Estimates from a network trained on simulations (not calculations).

Compound & Method & Remark & Unrelaxed interfacial separation energy per unit area [J/m2] \\
\hline
film of AgRe on amorphous ZrO$_{2}$ & ML-r²SCAN & a learned potential made the glass & 0.6 \\
film of crystalline WZr on amorphous Al$_{2}$O$_{3}$ & ML-r²SCAN & a learned potential made the glass & 3.7 \\
film of crystalline Nb$_{3}$TiN$_{4}$ on amorphous HfO$_{2}$ & ML-r²SCAN & a learned potential made the glass & 2.0 \\
crystalline AuAlN2 on amorphous HfSiO4 with 2 O/nm² between them & ML-r²SCAN & a learned potential made the glass & 2.1 \\
film of crystalline Hf$_{3}$MoN$_{4}$ on amorphous HfO$_{2}$ & ML-r²SCAN & a learned potential made the glass & 2.4 \\
crystalline TaTi on amorphous SiO2 & ML-r²SCAN & a learned potential made the glass & 3.2 \\
largely disordered Y3Tl on amorphous HfO2 & ML-r²SCAN & a learned potential made the glass & 4.0 \\
film of PdAg on amorphous Al$_{2}$O$_{3}$ & ML-r²SCAN & a learned potential made the glass & 0.7 \\
film of TaMo on amorphous Al$_{2}$O$_{3}$ & ML-r²SCAN & a learned potential made the glass & 2.6 \\
crystalline TiZrC2 on amorphous HfSiO4 & ML-r²SCAN & a learned potential made the glass & 1.2 \\
film of largely disordered Au$_{3}$Cr on amorphous HfO$_{2}$, with 2 O/nm² at the interface & ML-r²SCAN & a learned potential made the glass & 2.2 \\
film of crystalline Ta$_{3}$MoC$_{4}$ on amorphous SiO$_{2}$ & ML-r²SCAN & a learned potential made the glass & 0.9 \\
film of Fe on amorphous HfO$_{2}$, with 2 O/nm² at the interface & ML-r²SCAN & a learned potential made the glass & 2.6 \\
film of CdRh on amorphous HfSiO$_{4}$ & ML-r²SCAN & a learned potential made the glass & 0.5 \\
film of crystalline TaTiN$_{2}$ on amorphous ZrO$_{2}$, with 4.5 O/nm² at the interface & ML-r²SCAN & a learned potential made the glass & 4.9 \\
Rh3Ir on amorphous SiO2 & ML-r²SCAN & a learned potential made the glass & 0.6 \\
film of Ir$_{3}$Ta on amorphous HfO$_{2}$ & ML-r²SCAN & a learned potential made the glass & 2.6 \\
film of Hf$_{3}$Si on amorphous SiO$_{2}$ & ML-r²SCAN & a learned potential made the glass & 2.5 \\
film of Cr$_{3}$Pt on amorphous Al$_{2}$O$_{3}$ & ML-r²SCAN & a learned potential made the glass & 2.1 \\
film of Co$_{3}$Zr on amorphous ZrO$_{2}$, with 7 O/nm² at the interface & ML-r²SCAN & a learned potential made the glass & 3.5 \\
film of Zr$_{3}$In on amorphous Al$_{2}$O$_{3}$ & ML-r²SCAN & a learned potential made the glass & 2.1 \\
film of crystalline Hf$_{3}$TiPt$_{4}$ on amorphous Al$_{2}$O$_{3}$, with 2 O/nm² at the interface & ML-r²SCAN & a learned potential made the glass & 3.4 \\
film of CaTi on amorphous HfSiO$_{4}$ & ML-r²SCAN & a learned potential made the glass & 2.8 \\
film of crystalline NbPt on amorphous Al$_{2}$O$_{3}$, with 4.5 O/nm² at the interface & ML-r²SCAN & a learned potential made the glass & 2.7 \\